Approximate values from a learned model for real and hypothetical materials (not first-principles results):

ML-DFT-r2SCAN run on Rh2MnSe4 (rhodium manganese selenide) (space group C2/m) finished: interband ε2 (0.5 eV) = 11.3
ML-DFT-r2SCAN run on Au-Zn-Bi compound Au3ZnBi2 (space group Pm) finished: interband ε2 (0.5 eV) = 105
ML-DFT-r2SCAN run on Al8Si5SnPd6 (space group Ima2) finished: interband ε2 (0.5 eV) = 67
ML-DFT-r2SCAN run on Ca2VCrSi (calcium vanadium chromium silicide) (space group F-43m) finished: interband ε2 (0.5 eV) = 24.9
ML-DFT-r2SCAN run on Ba-Sr-La-Ir compound BaSrLa2Ir8 (space group P63mc) finished: interband ε2 (0.5 eV) = 64
ML-DFT-r2SCAN run on Mg8AgZn2 (space group Immm) finished: interband ε2 (0.5 eV) = 69
ML-DFT-r2SCAN run on Ba2SrCo3Ni6 (space group R-3m) finished: interband ε2 (0.5 eV) = 49
ML-DFT-r2SCAN run on Mg-Co-Sn compound Mg2CoSn (space group P4/mmm) finished: interband ε2 (0.5 eV) = 54
ML-DFT-r2SCAN run on Rh-Au-Ga compound RhAu4Ga (space group C2/c) finished: interband ε2 (0.5 eV) = 81
ML-r²SCAN+rVV10 run on Cu-Au-Bi compound CuAuBi3 (space group P21/m) finished: interband ε2 (0.5 eV) = 107
ML-DFT-r2SCAN run on Cr-Sn compound CrSn5 (space group Cmmm) finished: interband ε2 (0.5 eV) = 126
ML-DFT-r2SCAN run on Ti-Pt-Pd compound Ti4Pt3Pd (space group P4/mmm) finished: interband ε2 (0.5 eV) = 47